Surrogate-model predictions

Crystal & Method & Remark & Result \\
\hline
rhombohedral Ni$_3$Se$_2$(10$\bar{1}$1) on top of L-Mg$_2$NF(001) & ML-r²SCAN+rVV10 & this method failed a lab check: work of separation & work of separation (WoS) 1.29 J m-2 \\
hexagonal Hf(10$\bar{1}$1) on top of cubic NiMnSb(110) & ML-r²SCAN+rVV10 & - & work of separation (WoS) 3.3 J m-2 \\
hexagonal Be(0001) on top of cubic KBr(110) & ML-r²SCAN+rVV10 & this method failed a lab check: work of separation & work of separation (WoS) 0.31 J m-2 \\
cubic LaSn$_3$(100) on top of TiSi$_2$(111) [Fddd] & ML-r²SCAN+rVV10 & - & work of separation (WoS) 1.83 J m-2 \\
FeB-structured HfSi(210) covered by K(110) & ML-r²SCAN+rVV10 & this method has passed no lab check, and failed one on pairs that react & interfacial cleavage energy 0.85 J m-2 \\
face-centered cubic Pb(100) on top of orthorhombic NiSi(001) & ML-r²SCAN+rVV10 & - & work of separation (WoS) 1.57 J m-2 \\
Fm-3m YSe(100) on P63/mmc Co(10-10) & ML-r²SCAN+rVV10 & - & work of separation (WoS) 2.45 J m-2 \\
hexagonal LiPd(0001) on top of cubic NaCl(110) & ML-r²SCAN+rVV10 & this method failed a lab check: work of separation & work of separation (WoS) 0.56 J m-2 \\
P63/mmc Zr3Al3C5(0001) on Cmc21 Ag2GeS3(010) & ML-r²SCAN+rVV10 & this method failed a lab check: work of separation & work of separation (WoS) 2.15 J m-2 \\
cubic Co$_2$MnSi(211) on top of A-Nd$_2$O$_3$(0001) & ML-r²SCAN+rVV10 & this method failed a lab check: work of separation & work of separation (WoS) 1.56 J m-2 \\
Pm-3m Cu3Au(100) on P21212 Pd7Se4(010) & ML-r²SCAN+rVV10 & - & work of separation (WoS) 2.72 J m-2 \\
TiSi$_2$(001) [Fddd] on top of hexagonal MgB$_2$(0001) & ML-r²SCAN+rVV10 & - & work of separation (WoS) 4.43 J m-2 \\